Properties predicted by machine learning for known or invented materials (not simulated directly):

ML-r2SCAN+rVV10 run on BL MgGa₂Se₄ (remark: this method failed a lab check) finished: work of adhesion = 0.246 J/m^2
ML-r2SCAN+rVV10 run on BL In₂AsSe₂ (remark: this method failed a lab check) finished: work of adhesion = 0.285 J/m^2
ML-r2SCAN+rVV10 run on BL HfSiTe (remark: this method failed a lab check) finished: work of adhesion = 0.442 J/m^2
ML-r2SCAN+rVV10 run on BL HfNbTe₃ (remark: this method failed a lab check) finished: work of adhesion = 0.351 J/m^2
ML-r2SCAN+rVV10 run on BL CuC₂NH₂Br (remark: this method failed a lab check) finished: work of adhesion = 0.269 J/m^2
ML-r2SCAN+rVV10 run on BL Sb₄Te₃Se₃ (remark: this method failed a lab check) finished: work of adhesion = 0.310 J/m^2
ML-r2SCAN+rVV10 run on BL AlGeTe₃ (remark: this method failed a lab check) finished: work of adhesion = 0.249 J/m^2
ML-r2SCAN+rVV10 run on BL MnSeO₃ (remark: this method failed a lab check) finished: work of adhesion = 0.374 J/m^2
ML-r2SCAN+rVV10 run on BL PbBi₂Te₄ (remark: this method failed a lab check) finished: work of adhesion = 0.307 J/m^2
ML-r2SCAN+rVV10 run on BL GeSe₂ (remark: this method failed a lab check) finished: work of adhesion = 0.262 J/m^2
ML-r2SCAN+rVV10 run on BL VGeTe₃ (remark: this method failed a lab check) finished: work of adhesion = 0.299 J/m^2
ML-r2SCAN+rVV10 run on BL NiC₂N₂Se₂ (remark: this method failed a lab check) finished: work of adhesion = 0.231 J/m^2
ML-r2SCAN+rVV10 run on BL NbTe₂ (remark: this method failed a lab check) finished: work of adhesion = 0.452 J/m^2
ML-r2SCAN+rVV10 run on bilayer Nb3SiSe6 (remark: this method failed a lab check) finished: work of adhesion = 0.360 J/m^2
ML-r2SCAN+rVV10 run on bilayer NbPdTe5 (remark: this method failed a lab check) finished: work of adhesion = 0.357 J/m^2
ML-r2SCAN+rVV10 run on BL MoCu₂Se₄ (remark: this method failed a lab check) finished: work of adhesion = 0.316 J/m^2
ML-r2SCAN+rVV10 run on BL HfZrS₆ (remark: this method failed a lab check) finished: work of adhesion = 0.325 J/m^2
ML-r2SCAN+rVV10 run on BL LaSiI (remark: this method failed a lab check) finished: work of adhesion = 0.230 J/m^2
ML-r2SCAN+rVV10 run on bilayer Bi2Se3 (group 2) (remark: this method failed a lab check) finished: work of adhesion = 0.287 J/m^2
ML-r2SCAN+rVV10 run on BL NiI₂ (remark: this method failed a lab check) finished: work of adhesion = 0.228 J/m^2
ML-r2SCAN+rVV10 run on bilayer MoI2O6 (remark: this method failed a lab check) finished: work of adhesion = 0.636 J/m^2
ML-r2SCAN+rVV10 run on BL SnPO₃F (remark: this method failed a lab check) finished: work of adhesion = 0.312 J/m^2
ML-r2SCAN+rVV10 run on BL PbBi₂S₄ (remark: this method failed a lab check) finished: work of adhesion = 0.280 J/m^2
ML-r2SCAN+rVV10 run on BL V₂NiSe₄ (remark: this method failed a lab check) finished: work of adhesion = 0.375 J/m^2
ML-r2SCAN+rVV10 run on BL Sn(OH)₂ (remark: this method failed a lab check) finished: work of adhesion = 0.504 J/m^2
ML-r2SCAN+rVV10 run on bilayer Ta2Si3Se5 (remark: this method failed a lab check) finished: work of adhesion = 0.338 J/m^2
ML-r2SCAN+rVV10 run on BL TaCoTe₂ (remark: this method failed a lab check) finished: work of adhesion = 0.372 J/m^2
ML-r2SCAN+rVV10 run on bilayer SnI2 (remark: this method failed a lab check) finished: work of adhesion = 0.186 J/m^2
ML-r2SCAN+rVV10 run on BL Pt₂SbTe₂ (remark: this method failed a lab check) finished: work of adhesion = 0.559 J/m^2
ML-r2SCAN+rVV10 run on BL LaTeI (remark: this method failed a lab check) finished: work of adhesion = 0.199 J/m^2
ML-r2SCAN+rVV10 run on BL YTe₃ (remark: this method failed a lab check) finished: work of adhesion = 0.380 J/m^2
ML-r2SCAN+rVV10 run on BL FeI₂ (remark: this method failed a lab check) finished: work of adhesion = 0.216 J/m^2